Estimated by a model fitted to DFT

ML-estimated r2SCAN+rVV10 predicts that a film of Nb$_{5}$Te$_{4}$(100) on ZnGeN$_{2}$(010) (remark: this method failed a lab check: work of separation) has a W$_{sep}$ of 0.38 J/m2. ML-estimated r2SCAN+rVV10 predicts that a film of Ca$_{2}$SiO$_{4}$(100) on NaHF$_{2}$(01$\bar{1}$2) has a W$_{sep}$ of 0.9 J/m2. ML-estimated r2SCAN+rVV10 gives a film of fcc Co(110) on β-W(100) a W$_{sep}$ of 5.29 J/m2. ML-estimated r2SCAN+rVV10 predicts that a film of TiB$_{2}$(10$\bar{1}$1) on Mg(10$\bar{1}$1) has a W$_{sep}$ of 2.17 J/m2. ML-estimated r2SCAN+rVV10 predicts that a film of TiW(100) [bcc (100)] on LaPb$_{3}$(100) has a W$_{sep}$ of 2.32 J/m2. ML-estimated r2SCAN+rVV10 predicts that a film of β-W(110) on hexagonal C(0001) has a W$_{sep}$ of 0.93 J/m2. ML-estimated r2SCAN+rVV10 predicts that a film of SrGa$_{4}$(103) on Pd$_{7}$Se$_{4}$(010) has a W$_{sep}$ of 2.42 J/m2. ML-estimated r2SCAN+rVV10 gives Fm-3m LaS(100) on Fm-3m Ir(111) a W$_{sep}$ of 2.89 J/m2. ML-estimated r2SCAN+rVV10 predicts that a film of CdP$_{2}$(100) on YCuO$_{2}$(11$\bar{2}$2) has a W$_{sep}$ of 0.78 J/m2. ML-estimated r2SCAN+rVV10 gives Im-3m Na(110) on Pm-3m TiIr3(111) a W$_{sep}$ of 1.62 J/m2. ML-estimated r2SCAN+rVV10 gives a film of Zr$_{3}$Te(100) on bcc W(110) a W$_{sep}$ of 3.47 J/m2. ML-estimated r2SCAN+rVV10 predicts that Si-terminated FeSi-type CoSi(111) covered by V(110) (remark: this method has passed no lab check, and failed one on pairs that react) has a W$_{sep}$ of 4.88 J/m2.